Estimates from a network trained on simulations for known or invented materials (not simulated directly):

Calculations on Ca$_{3}$Pt$_{8}$Si (space group R3m, No. 160) with ML-r2SCAN yield a reflectance at 550 nm of 54.7 %.

With ML-r2SCAN, we obtain for Pd$_{3}$As$_{2}$ (space group Ibam, No. 72) a reflectance at 550 nm of 58.3 %.

With ML-r2SCAN+rVV10, we obtain for La2AgSb (space group P4/mmm) a reflectance at 550 nm of 42.4 %.

Calculations on Sc$_{2}$RhBi (space group Cmmm, No. 65) with ML-r2SCAN yield a reflectance at 550 nm of 48.1 %.

Calculations on Ba5Al6Sn9Pd (space group C2/m) with ML-r2SCAN yield a reflectance at 550 nm of 54.0 %.

With ML-r2SCAN, we obtain for SrAu$_{6}$Zn (space group P4/mmm, No. 123) a reflectance at 550 nm of 66.3 %.

Calculations on Y$_{6}$Ga$_{2}$Al (space group Cmmm, No. 65) with ML-r2SCAN yield a reflectance at 550 nm of 51.3 %.

With ML-r2SCAN, we obtain for Zr2U18Ge2As4P (space group P1) a reflectance at 550 nm of 60.7 %.

With ML-r2SCAN, we obtain for Ti$_{2}$RhIr$_{6}$ (space group C2/m, No. 12) a reflectance at 550 nm of 64.9 %.

With ML-r2SCAN, we obtain for Ti$_{6}$O$_{3}$CF$_{2}$ (space group C2/m, No. 12) a reflectance at 550 nm of 59.4 %.

With ML-r2SCAN, we obtain for ScMn$_{2}$AlC (space group P4/mmm, No. 123) a reflectance at 550 nm of 47.0 %.

With ML-r2SCAN, we obtain for Ca$_{2}$ScPt$_{7}$P$_{3}$ (space group I$\bar{4}$m2, No. 119) a reflectance at 550 nm of 53.2 %.

Calculations on La2NdGaN (space group P4/mmm) with ML-r2SCAN yield a reflectance at 550 nm of 55.4 %.

With ML-r2SCAN, we obtain for Sr2Au3SiGe4 (space group P-4m2) a reflectance at 550 nm of 51.5 %.

With ML-r2SCAN+rVV10, we obtain for Sc$_{5}$SbTe$_{4}$ (space group I4/m, No. 87) a reflectance at 550 nm of 25.1 %.

Calculations on V$_{6}$CrFe$_{3}$Ni$_{5}$Au$_{2}$ (space group I4/mmm, No. 139) with ML-r2SCAN yield a reflectance at 550 nm of 58.0 %.

With ML-r2SCAN, we obtain for GaCo$_{5}$S$_{8}$ (space group F$\bar{4}$3m, No. 216) a reflectance at 550 nm of 40.2 %.

With ML-r2SCAN, we obtain for TaPtP (space group P$\bar{6}$2m, No. 189) a reflectance at 550 nm of 47.4 %.

Calculations on ZrNiRuGa (space group I$\bar{4}$m2, No. 119) with ML-r2SCAN yield a reflectance at 550 nm of 50.3 %.

With ML-r2SCAN, we obtain for Ca$_{4}$RuAl$_{3}$ (space group Pmm2, No. 25) a reflectance at 550 nm of 54.5 %.

With ML-r2SCAN, we obtain for Nb$_{3}$Ni$_{2}$ (space group R$\bar{3}$m, No. 166) a reflectance at 550 nm of 59.4 %.

With ML-r2SCAN, we obtain for Rh2HfP (space group I4/mmm) a reflectance at 550 nm of 49.2 %.

Calculations on ScVCoSn$_{3}$Au (space group P4/mmm, No. 123) with ML-r2SCAN yield a reflectance at 550 nm of 52.7 %.

With ML-r2SCAN, we obtain for Nb$_{4}$Mo$_{3}$Cu (space group P4/mmm, No. 123) a reflectance at 550 nm of 60.5 %.